## AgBa3Nb2O9 (Cmme)
ML-DFT-r2SCAN results
effective mass of a hole (m*_h): 1.0 m₀

## Cl3H4NPb (Pnma)
ML-r2SCAN+rVV10 results
effective mass of a hole (m*_h): 0.8 m₀

## Cl2PdTe (P-1)
ML-r2SCAN+rVV10 results
effective mass of a hole (m*_h): 1.7 m₀

## GaGe3La9S21 (R3)
ML-DFT-r2SCAN results
effective mass of a hole (m*_h): 2.2 m₀

## In4S7Sr5Te4 (Imm2)
ML-r2SCAN+rVV10 results
effective mass of a hole (m*_h): 0.8 m₀

## O6Sb2Sr (P-31m)
ML-DFT-r2SCAN results
effective mass of a hole (m*_h): 6 m₀

## MgS2Sr (C2/c)
ML-HSE06 with spin-orbit coupling where it matters, averaged at 300 K, over all directions results
average hole effective mass (HSE06): 1.3 m₀

## ScCaF5 (P21/c)
ML-r2SCAN+U results
effective mass of a hole (m*_h): 14 m₀

## AlK3S3 (C2/m)
ML-r2SCAN+rVV10 results
effective mass of a hole (m*_h): 5 m₀

## I6Na2RbSm (R3)
ML-r2SCAN+rVV10 results
effective mass of a hole (m*_h): 5 m₀

## TlCr4VS8 (P1)
ML-DFT-r2SCAN results
effective mass of a hole (m*_h): 5 m₀

## LiO2 (Pnnm)
ML-DFT-r2SCAN results
effective mass of a hole (m*_h): 3.0 m₀

## AgScTe (Pnma)
ML-r2SCAN+rVV10 results
effective mass of a hole (m*_h): 0.5 m₀

## ordered Ba0.5Ca1.5Ge (Pmc21)
ML-DFT-r2SCAN results
effective mass of a hole (m*_h): 0.6 m₀

## C13H7I2N2O2 (P-1)
ML-r2SCAN+rVV10 results
effective mass of a hole (m*_h): 4 m₀

## Na2SeTe2Zr (C2/m)
ML-DFT-r2SCAN results
effective mass of a hole (m*_h): 0.5 m₀